# Neural-network predictions (not calculations)

1. VTa2Sb(311) surface (space group Fm-3m): ML-r2SCAN+rVV10 work function φ 3.99 eV
2. RbAsCl6 (space group F-43m): ML-r2SCAN+rVV10 hole mass 2.10 m0
3. melt-quenched amorphous (BaO)0.882(ZrO2)0.092(La2O3)0.026: ML-r2SCAN+rVV10 (remark: a learned potential made the glass) Young's modulus of elasticity 41.1 GPa
4. a-SiO2/a-HfO2 interface with Be–P oxide interlayer (cation ratio 75:25): ML-r2SCAN meta-GGA (remark: a learned potential made the glass; this method failed a lab check; the HfO2 is largely crystalline) Vth shift 0.016 V
5. Ca3Ga2N4 (space group C2/c), C on N's site: ML-HSE06 hybrid DFT (remark: further charges may be stable) (0/-) defect level above the top of the valence band 1.05 eV
6. CoPS3 (space group Pnma), at 300 K: ML-r2SCAN meta-GGA monoisotopic lattice thermal conductivity 6.4 W/(m·K)
7. 2L-CrAsS4: ML-r2SCAN+rVV10 (remark: this method failed a lab check) work of adhesion (Wad) 0.263 J m⁻²
8. Zr2Ag on 6H-SiC(0001): ML-r2SCAN meta-GGA γ_int 1.03 J m⁻²
9. HfGe3O8 (space group I-42m): ML-r2SCAN meta-GGA mean κ_lat at room temperature with no phonon–isotope scattering (r2SCAN phonon BTE) 8.9 W/(m·K)
10. single-layer BiOCl contacted by ZrTe2: ML-r2SCAN+rVV10 work of adhesion W_adh for rigid separation 0.21 J m⁻²
11. Ag(Zr) alloy at 500 K: ML-r2SCAN meta-GGA free energy of solute segregation to grain boundaries -0.16 eV
12. melt-quenched amorphous Ge32Sb31Se37: ML-r2SCAN+rVV10 (remark: a learned potential made the glass) per-atom formation energy -0.04 eV/atom
13. LaZn3Ag2 (space group Cmmm), (111) surface: ML-r2SCAN meta-GGA E_surf 1.11 J m⁻²
14. I4/mcm Ir3Si(101) on P42/mnm TiO2(101): ML-r2SCAN+rVV10 (remark: this method failed a lab check) ideal work of separation (W_sep) 1.75 J m⁻²
15. V6ZnGa (space group Amm2): ML-r2SCAN meta-GGA shear modulus of elasticity 67 GPa
16. Sc2MgTe4 (space group Pnma), (110) surface: ML-r2SCAN+rVV10 ionization energy 5.47 eV